Calculated results with some random noise added

{"compound": "silicon (Si)", "system": "defect pair of nitrogen at a substitutional site and a fluorine interstitial defect", "method": "approximate HSE", "binding energy of the complex (N_Si (q = -1) + Fᵢ (q = +1) -> (N_Si–Fᵢ) (q = 0), isolated defects minus complex) [eV]": 2.43}
{"compound": "beta-Ga2O3", "space_group": "C2/m", "system": "Al on Ga's site next to C on O's site", "method": "approximate HSE", "E(1-/2-) - E_VBM [eV]": 3.82}
{"compound": "YF3", "space_group": "Pnma", "system": "Zr migration by the interstitial mechanism, orthorhombic, charge +2, unpaired electrons: 2", "method": "approximate HSE", "remark": "If the spin changes on the way, to 0 unpaired electrons, the barrier in r2SCAN could be as low as 1.15 eV, or lower if opposite spins part; If the spin changes on the way, to 0 unpaired electrons, the barrier in HSE06 could be as low as 1.09 eV, or lower if opposite spins part", "migration barrier along [0 1 0] [eV]": 1.09}
{"compound": "wurtzite ZnO", "space_group": "P63mc", "system": "In on Zn's site next to a vacancy of O", "method": "approximate HSE", "binding energy of the complex (neutral defects, isolated defects minus complex) [eV]": 0.8}
{"compound": "C", "space_group": "Fd-3m", "system": "Br migration by the interstitial mechanism, diamond-cubic, charge +1", "method": "approximate r²SCAN", "migration barrier for 3D percolation [eV]": 6}
{"compound": "HZO (HfZrO₄)", "space_group": "Pc, no. 7", "system": "defect pair of a nitrogen dopant on an oxygen site and a strontium dopant on a hafnium site, ordered alloy structure", "method": "approximate HSE", "binding energy of the complex (N_O (q = +3) + Sr_Hf (q = -2) -> (N_O–Sr_Hf) (q = +1), isolated defects minus complex) [eV]": 1.68}
{"compound": "cuprite copper(I) oxide", "system": "Beᵢ migration, 2+ charge state", "method": "approximate HSE", "remark": "In r2SCAN a form with the displaced host atom further from the guest, or the host further rearranged, lies up to 0.1 eV below the lowest compact form; The lowest form's or the saddle's largest moves, in the smaller cell and then in HSE06, add up to over 0.8 Å, so HSE06's value is less sure", "migration barrier for 3D percolation [eV]": 0.08}
{"compound": "IGZO (InGaZnO₄)", "space_group": "P2/m, no. 10", "system": "defect pair of a tungsten dopant on an indium site and a vacant zinc site, ordered alloy structure", "method": "approximate HSE", "remark": "the host may rearrange around v_Zn(0)", "binding energy of the complex (neutral defects, isolated defects minus complex) [eV]": 4.93}
{"compound": "gallium nitride (GaN)", "system": "defect pair of a magnesium dopant on a gallium site and a vacant gallium site", "method": "approximate HSE", "remark": "the host may rearrange around Mg_Ga–v_Ga(+1); the host may rearrange around Mg_Ga–v_Ga(0); Mg_Ga–v_Ga can rearrange into a lower defect", "E(1+/0) - E_VBM [eV]": 1.24}
{"compound": "alpha-quartz silica", "space_group": "P3₂21, no. 154", "system": "defect pair of a gallium dopant on a silicon site and a gallium dopant on a silicon site", "method": "approximate HSE", "remark": "the host may rearrange around Ga_Si–Ga_Si(+1)", "E(1+/0) - E_VBM [eV]": 0.43}
{"compound": "monoclinic hafnia", "space_group": "P2₁/c, no. 14", "system": "defect pair of a nitrogen dopant on an oxygen site and a hydrogen interstitial defect", "method": "approximate HSE", "E(2+/0) - E_VBM [eV]": 1.78}
{"compound": "monoclinic zirconium dioxide", "system": "defect pair of a hafnium dopant on a zirconium site and a vacant oxygen site", "method": "approximate HSE", "remark": "at or just beyond a band edge in HSE06", "E(1-/2-) - E_VBM [eV]": 5.05}
{"compound": "fluorite-type calcium fluoride", "system": "Znᵢ migration, neutral charge state", "method": "approximate HSE", "migration barrier for 3D percolation [eV]": 0.57}
{"compound": "θ-aluminum oxide", "system": "Crᵢ migration, 3+ charge state, unpaired electrons: 3", "method": "approximate r²SCAN", "remark": "r2SCAN's barrier changed by +0.47 eV from the smaller supercell to the larger, so it may not be converged in the cell's size; In r2SCAN a form with the displaced host atom further from the guest, or the host further rearranged, lies up to 0.2 eV below the lowest compact form", "migration barrier along [0 1 0] [eV]": 1.6}
{"compound": "cubic boron arsenide", "space_group": "F4̄3m, no. 216", "system": "defect pair of a carbon dopant on an arsenic site and a hydrogen interstitial defect", "method": "approximate HSE", "E_CBM - E(0/1-) [eV]": 0.29}
{"compound": "3C-SiC", "space_group": "F-43m", "system": "C on Si's site next to N on C's site", "method": "approximate HSE", "binding energy of the complex (C_Si (q = 0) + N_C (q = +1) + e⁻ -> (C_Si–N_C) (q = 0), isolated defects minus complex) [eV]": 0.64}
{"compound": "beta-silicon nitride", "space_group": "P6₃/m, no. 176", "system": "defect pair of a phosphorus dopant on a silicon site and silicon on the nitrogen site", "method": "approximate HSE", "remark": "P_Si–Si_N(0) can rearrange into a lower defect; P_Si–Si_N(-1) can rearrange into a lower defect; P_Si–Si_N can rearrange into a lower defect", "E(0/1-) - E_VBM [eV]": 2.74}
{"compound": "platinum (Pt)", "system": "migration of the Sn_Pt–Va_Pt pair", "method": "approximate r²SCAN", "migration barrier for 3D percolation [eV]": 1.53}
{"compound": "indium phosphide (InP)", "system": "defect pair of a selenium dopant on a phosphorus site and a tin dopant on an indium site", "method": "approximate HSE", "binding energy of the complex (Se_P (q = +1) + Sn_In (q = +1) + e⁻ -> (Se_P–Sn_In) (q = +1), isolated defects minus complex) [eV]": -0.47}
{"compound": "rhombohedral lithium tantalate", "system": "Heᵢ migration, neutral charge state", "method": "approximate HSE", "migration barrier for 3D percolation [eV]": 0.83}
{"compound": "CdTe", "space_group": "F-43m", "system": "S migration by the interstitial mechanism, zinc-blende, charge 0", "method": "approximate HSE", "remark": "The final single points moved r2SCAN's barrier by +0.14 eV, so it depends on the k-points, or on which electronic state a run finds", "migration barrier for 3D percolation [eV]": 0.11}
{"compound": "MgO", "space_group": "Fm-3m", "system": "B on Mg's site next to Ti on Mg's site", "method": "approximate HSE", "remark": "B_Mg–Ti_Mg can rearrange into a lower defect", "binding energy of the complex (B_Mg (q = +1) + Ti_Mg (q = +2) -> (B_Mg–Ti_Mg) (q = +3), isolated defects minus complex) [eV]": -0.08}
{"compound": "rhombohedral LAO", "system": "defect pair of a magnesium dopant on an aluminum site and a hydrogen interstitial defect", "method": "approximate HSE", "E(0/2-) - E_VBM [eV]": 4.16}
{"compound": "aluminum arsenide (AlAs)", "system": "defect pair of a carbon dopant on an arsenic site and a vacant aluminum site", "method": "approximate HSE", "remark": "C_As–v_Al(0) can rearrange into a lower defect; C_As–v_Al can rearrange into a lower defect; v_Al can rearrange into a lower defect", "binding energy of the complex (neutral defects, isolated defects minus complex) [eV]": 0.36}
{"compound": "disilicon dinitride oxide (Si₂N₂O)", "space_group": "Cmc2₁, no. 36", "system": "defect pair of a vacant oxygen site and a hydrogen interstitial defect", "method": "approximate HSE", "remark": "v_O–H_i(+3) is lower with its parts further apart", "binding energy of the complex (Va_O (q = +2) + Hᵢ (q = +1) -> (Va_O–Hᵢ) (q = +3), isolated defects minus complex) [eV]": -1.53}
{"compound": "cubic indium(III) oxide", "system": "defect pair of a gallium dopant on an indium site and a fluorine interstitial defect", "method": "approximate HSE", "remark": "Ga_In–F_i(+2) can rearrange into a lower defect; Ga_In–F_i can rearrange into a lower defect; F_i(+1) can rearrange into a lower defect; F_i can rearrange into a lower defect", "binding energy of the complex (Ga_In (q = +1) + Fᵢ (q = +1) -> (Ga_In–Fᵢ) (q = +2), isolated defects minus complex) [eV]": 0.47}
{"compound": "cubic yttria", "space_group": "Ia3̄, no. 206", "system": "defect pair of a nitrogen dopant on an oxygen site and a vacant oxygen site", "method": "approximate HSE", "remark": "N_O–v_O(+6) has rearranged away from the named sites; N_O–v_O(+6) may not be converged; N_O–v_O(+5) may not be converged", "E(6+/5+) - E_VBM [eV]": 0.32}
{"compound": "rhombohedral yttrium oxyfluoride", "system": "Ruᵢ migration, 1+ charge state, unpaired electrons: 1", "method": "approximate r²SCAN", "remark": "The lowest form's or the saddle's largest moves, in the smaller cell and then in HSE06, add up to over 0.8 Å, so HSE06's value is less sure", "migration barrier within the (0 0 1) plane [eV]": 3.71}
{"compound": "2H-molybdenum disulphide", "system": "defect pair of a chlorine dopant on a sulfur site and a tungsten dopant on a molybdenum site", "method": "approximate HSE", "binding energy of the complex (Cl_S (q = +1) + W_Mo (q = 0) -> (Cl_S–W_Mo) (q = +1), isolated defects minus complex) [eV]": -0.39}
{"compound": "hexagonal boron nitride", "system": "Laᵢ migration, 3+ charge state", "method": "approximate HSE", "migration barrier within the (0 0 1) plane [eV]": 0.28}
{"compound": "zinc-blende ZnS", "space_group": "F-43m", "system": "vacancy of S next to a vacancy of S", "method": "approximate HSE", "binding energy of the complex (Va_S (q = 0) + Va_S (q = 0) -> (Va_S–Va_S) (q = 0), isolated defects minus complex) [eV]": 0.21}
{"compound": "rutile tin dioxide", "system": "migration of the W_Sn–Va_Sn pair, 2- charge state", "method": "approximate r²SCAN", "migration barrier along [0 0 1] [eV]": 3.85}